# ML estimates (not first-principles results)

ML-r2SCAN predicts that SrMg2Ga2N4 (Cm) has an electronic permittivity by r2SCAN of 5.39.
ML-r2SCAN+rVV10 with HSE06 band edges gives a H interstitial defect (H_i) in AgIn5Se8 (P-42m) (remark: further charges may be stable) a transition level above valence band (+1/0) of 1.14 eV.
ML-r2SCANh predicts that Al4In6Ga3P13 (P-1) (remark: without LO-TO splitting) has a highest zone-center phonon frequency of 434 cm⁻¹.
ML-r2SCAN predicts that RbHS2O7 (P21/c) has a hole mass of 27.9 m_e.
ML-r2SCAN+rVV10 gives Ta(110) on N-terminated ε-Fe2N-type Ta2N(11−21) (remark: this method failed a lab check) a work of separation of 4.32 J/m².
ML-r2SCAN predicts that F3Ge4Si2 (P-31m) has a formation energy of -1.22 eV per atom.
ML-r2SCAN+rVV10 with HSE06 band edges predicts that a substitutional N impurity at the Se site (N_Se) in 2H ε-GaSe (under the most favorable growth conditions for the defect) (remark: further charges may be stable) has a formation energy with Fermi level in mid gap of 1.41 eV.
ML-r2SCAN predicts that Dy2Ru3Mg (R-3m) has a formation energy of -0.28 eV per atom.
ML-r2SCAN predicts that ErYO2(O2) (Cm) has a bulk modulus of 162 GPa.
ML-r2SCAN gives Cs2GeO3 (Aem2) a predicted band gap of 4.09 eV.
ML-r2SCAN predicts that Mg7Mn5BeAg35Sb8 (P-6m2) has a bulk modulus of 82 GPa.
ML-r2SCAN predicts that GaAs(100) covered by NbIr has an interface energy of 1.04 J/m².